ML-r2SCAN+D3 predicts that amorphous Ge33Sb5Te16S46 (remark: a learned potential made the glass) has a formation energy of -0.2 eV/atom.
ML-r²SCAN gives amorphous 58.4MgO·22.1Al2O3·7.8Ta2O5·11.7SiO2 (remark: a learned potential made the glass) a formation energy of -3.0 eV/atom.
ML-r²SCAN gives amorphous Se69Al28Ti3 oxynitride with 40% N (remark: a learned potential made the glass) a formation energy of -1.4 eV/atom.
ML-r2SCAN+D3 predicts that amorphous Ge8Si16Se76 (remark: a learned potential made the glass) has a formation energy of -0.2 eV/atom.
ML-r2SCAN+D3 predicts that amorphous Si24Sb9Se67 (remark: a learned potential made the glass) has a formation energy of -0.3 eV/atom.
ML-r²SCAN gives amorphous Si0.85La0.15O0.962N0.642 (remark: a learned potential made the glass) a formation energy of -2.2 eV/atom.
ML-r²SCAN predicts that amorphous Si71Ti20Ta9 oxide (remark: a learned potential made the glass) has a formation energy of -2.9 eV/atom.
ML-r2SCAN+D3 gives amorphous Ge6As34Sb10Te21Se29 (remark: a learned potential made the glass) a formation energy of 0.0 eV/atom.
ML-r2SCAN+D3 predicts that amorphous Ge20Sb11Te36Se33 (remark: a learned potential made the glass) has a formation energy of -0.1 eV/atom.
ML-r2SCAN+D3 predicts that amorphous As23Sb20Si12S45 (remark: a learned potential made the glass) has a formation energy of -0.3 eV/atom.
ML-r²SCAN gives amorphous Sb83Ti17 oxynitride with 18% N (remark: a learned potential made the glass) a formation energy of -1.6 eV/atom.
ML-r²SCAN gives amorphous 60.4SiO2·25.8Sc2O3·13.8MgO (remark: a learned potential made the glass) a formation energy of -3.2 eV/atom.
ML-r²SCAN gives amorphous Si56La37Sc7 oxynitride with 22% N (remark: a learned potential made the glass) a formation energy of -2.9 eV/atom.
ML-r2SCAN+D3 predicts that amorphous Ga23As39Te38 (remark: a learned potential made the glass) has a formation energy of -0.1 eV/atom.
ML-r2SCAN+D3 gives amorphous Ge18Si14Sb8S60 (remark: a learned potential made the glass) a formation energy of -0.4 eV/atom.
ML-r²SCAN gives amorphous 74.2SiO2·20.1Al2O3·5.7La2O3 (remark: a learned potential made the glass) a formation energy of -3.0 eV/atom.
ML-r2SCAN+D3 gives amorphous Ga21Si12Sb39S28 (remark: a learned potential made the glass) a formation energy of -0.2 eV/atom.
ML-r²SCAN predicts that amorphous La51Si38Y11 oxynitride with 12% N (remark: a learned potential made the glass) has a formation energy of -3.2 eV/atom.
ML-r²SCAN predicts that amorphous 67.5SiO2·32.5Y2O3 (remark: a learned potential made the glass) has a formation energy of -3.4 eV/atom.
ML-r²SCAN gives amorphous 68.4SiO2·31.6Y2O3 (remark: a learned potential made the glass) a formation energy of -3.4 eV/atom.
ML-r²SCAN gives amorphous 55Ga2O3·45TiO2 (remark: a learned potential made the glass) a formation energy of -2.5 eV/atom.
ML-r²SCAN gives amorphous Si0.52Al0.48O1.112N0.432 (remark: a learned potential made the glass) a formation energy of -2.4 eV/atom.
ML-r²SCAN predicts that amorphous 55TiO2·24MgO·21GeO2 (remark: a learned potential made the glass) has a formation energy of -2.7 eV/atom.
ML-r²SCAN predicts that amorphous 69.5SiO2·19.8Sc2O3·10.8MgO (remark: a learned potential made the glass) has a formation energy of -3.2 eV/atom.
ML-r²SCAN predicts that amorphous Si71Sc29 oxide (remark: a learned potential made the glass) has a formation energy of -3.1 eV/atom.
ML-r2SCAN+D3 gives amorphous Si6As26S68 (remark: a learned potential made the glass) a formation energy of -0.1 eV/atom.
ML-r²SCAN gives amorphous Sb64La36 oxide (remark: a learned potential made the glass) a formation energy of -2.4 eV/atom.
ML-r2SCAN+D3 predicts that amorphous Ge26Se52S22 (remark: a learned potential made the glass) has a formation energy of -0.2 eV/atom.
ML-r²SCAN gives amorphous S59Ti41 oxynitride with 34% N (remark: a learned potential made the glass) a formation energy of -1.8 eV/atom.
ML-r2SCAN+D3 gives amorphous Y15Si10As6Te57Se12 (remark: a learned potential made the glass) a formation energy of -0.3 eV/atom.
ML-r²SCAN predicts that amorphous Mg0.49Si0.45Y0.06O1.076N0.269 (remark: a learned potential made the glass) has a formation energy of -2.6 eV/atom.
ML-r2SCAN+D3 predicts that amorphous Ge11Si20Se69 (remark: a learned potential made the glass) has a formation energy of -0.3 eV/atom.